Machine-learning estimates, not calculations

* Cmcm LaRh(111) on a Cmcm YGe(111) substrate: ML-estimated r2SCAN+rVV10 ideal work of separation (W_sep) 1.9 J m⁻²
* Fm-3m Co(100) on a P-3m1 ZrS2(0001) substrate: ML-estimated r2SCAN+rVV10 (remark: this method failed a lab check: work of separation) ideal work of separation (W_sep) 1.58 J m⁻²
* 4H SiC(10-10) on a Fd-3m ZnRh2O4(111) substrate: ML-estimated r2SCAN+rVV10 ideal work of separation (W_sep) 3.91 J m⁻²
* Pm-3m LiTl(110) on Pm-3m NdCd(110): ML-estimated r2SCAN+rVV10 ideal work of separation (W_sep) 1.46 J m⁻²
* P63/mmc Tc(0001) on a P63/m LaBr3(11-20) substrate: ML-estimated r2SCAN+rVV10 (remark: this method failed a lab check: work of separation) ideal work of separation (W_sep) 0.61 J m⁻²
* P63/mmc Zn(10-10) on a Pnma GdAlO3(110) substrate: ML-estimated r2SCAN+rVV10 (remark: this method failed a lab check: work of separation) ideal work of separation (W_sep) 0.87 J m⁻²
* Pna21 CdP2(100) on a Pnma SnS(100) substrate: ML-estimated r2SCAN+rVV10 ideal work of separation (W_sep) 0.43 J m⁻²
* Fm-3m Ni(100) on a P6/mmm LaZn5(10-10) substrate: ML-estimated r2SCAN+rVV10 ideal work of separation (W_sep) 3.62 J m⁻²
* Fm-3m DyH2(111) on a P-3m1 PtS2(0001) substrate: ML-estimated r2SCAN+rVV10 (remark: this method failed a lab check: work of separation) ideal work of separation (W_sep) 1.95 J m⁻²
* Fd-3m NdMg2(100) on a Fm-3m Al(100) substrate: ML-estimated r2SCAN+rVV10 ideal work of separation (W_sep) 2.09 J m⁻²
* Bi(0001) on SiO2(0001) (quartz structure): ML-estimated r2SCAN+rVV10 (remark: this method failed a lab check: a work of adhesion's change between two substrates) separation work 0.22 J m⁻²
* I4/mcm CoSn2(110) on an Im-3m W(100) substrate: ML-estimated r2SCAN+rVV10 ideal work of separation (W_sep) 4.12 J m⁻²
* Fm-3m Pt(111) on a R-3m HgIn(01-12) substrate: ML-estimated r2SCAN+rVV10 ideal work of separation (W_sep) 2.87 J m⁻²
* I41/amd Mo2N(100) on Im-3m Mo(111): ML-estimated r2SCAN+rVV10 ideal work of separation (W_sep) 4.05 J m⁻²
* Fd-3m YPt2(111) on a P-3m1 Co2AlSi2(11-20) substrate: ML-estimated r2SCAN+rVV10 ideal work of separation (W_sep) 3.29 J m⁻²
* P42/mnm SnO2(101) on a Pnma NdBO3(011) substrate: ML-estimated r2SCAN+rVV10 ideal work of separation (W_sep) 1.42 J m⁻²